# ML estimates for real and hypothetical materials (not simulated directly)

ML-r²SCAN run on LaLuCo2C2 (P-4m2) finished: plasma energy ħω_p = 2.03 eV
ML-r²SCAN run on Sr2Pd3Ge (Pmm2) finished: plasma energy ħω_p = 3.80 eV
ML-r²SCAN run on Ti3Ge2Si2Se (I-4m2) finished: plasma energy ħω_p = 2.90 eV
ML-r²SCAN run on Ca3Y6Ni2Os6Rh (Pm) finished: plasma energy ħω_p = 2.40 eV
ML-r²SCAN run on Sr2Al6Ni4MoRh8 (Pnma) finished: plasma energy ħω_p = 2.30 eV
ML-r²SCAN run on VGa2CuMo8 (P-1) finished: plasma energy ħω_p = 3.52 eV
ML-r²SCAN run on ZrPd2VGa2 (P-3m1) finished: plasma energy ħω_p = 3.16 eV
ML-r²SCAN run on MgSGe (P-62m) finished: plasma energy ħω_p = 3.94 eV
ML-r²SCAN run on Sc2Cu17 (R-3m) finished: plasma energy ħω_p = 4.64 eV
ML-r²SCAN run on Y3Pd7Ge2 (I4/mmm) finished: plasma energy ħω_p = 3.49 eV
ML-r²SCAN run on Fe53As (R32) finished: plasma energy ħω_p = 3.86 eV
ML-r²SCAN run on Co5Si2 (R-3m) finished: plasma energy ħω_p = 5.83 eV
ML-r²SCAN run on Ru3ZnAl5 (Fdd2) finished: plasma energy ħω_p = 2.53 eV
ML-r²SCAN run on CeAu4In2 (I4/mmm) finished: plasma energy ħω_p = 4.22 eV
ML-r²SCAN run on ScZnGaCoMoPt7 (R3m) finished: plasma energy ħω_p = 3.24 eV
ML-r²SCAN run on Y2Pt2Au (P4/nmm) finished: plasma energy ħω_p = 4.11 eV
ML-r²SCAN run on TiGa2CoNi2Rh2 (Immm) finished: plasma energy ħω_p = 2.65 eV
ML-r2SCAN, from the Fermi surface run on Ni5Si (Cm) finished: direction-averaged plasma frequency = 4.08 eV
ML-r²SCAN run on EuSi2Pb2 (Fddd) finished: plasma energy ħω_p = 1.90 eV
ML-r²SCAN run on ScRh2Ge2 (I4/mmm) finished: plasma energy ħω_p = 4.09 eV
ML-r²SCAN run on LaNbNi3Ge5 (P63mc) finished: plasma energy ħω_p = 2.63 eV
ML-r²SCAN run on ScPd3Au2 (Cmmm) finished: plasma energy ħω_p = 4.39 eV
ML-r2SCAN, from the Fermi surface run on Y5ZrTe4 (I4/mmm) finished: direction-averaged plasma frequency = 3.05 eV
ML-r²SCAN run on Ti2FeNi3C2 (P-4m2) finished: plasma energy ħω_p = 2.65 eV
ML-r²SCAN run on Mg5Ga4 (P63/mcm) finished: plasma energy ħω_p = 5.63 eV
ML-r²SCAN run on Pd5NiSn2 (Pbam) finished: plasma energy ħω_p = 2.16 eV
ML-r²SCAN run on Mg3Pd12Co (P4/mmm) finished: plasma energy ħω_p = 4.48 eV
ML-r²SCAN run on Sc2NGa (P4/mmm) finished: plasma energy ħω_p = 4.27 eV
ML-r²SCAN run on Ce3Au4Zn2 (Amm2) finished: plasma energy ħω_p = 2.87 eV
ML-r²SCAN run on Bi2Cd2O7 (Fd-3m) finished: plasma energy ħω_p = 0.82 eV
ML-r²SCAN run on HfFePd6 (P63/mmc) finished: plasma energy ħω_p = 3.22 eV
ML-r²SCAN run on Pd5AlSn (P4/mmm) finished: plasma energy ħω_p = 5.23 eV